Machine-learning estimates, not calculations

We ran ML-r²SCAN+rVV10 on R-3m KHoS2(10-11) on P63mc PbI2(0001) [4H polytype] and found that its interface separation energy is 0.18 J m-2.
When the TaC(100)/LiI(100) interface is calculated with ML-r²SCAN+rVV10 (remark: this method failed a lab check: work of separation), the interface separation energy is 0.42 J m-2.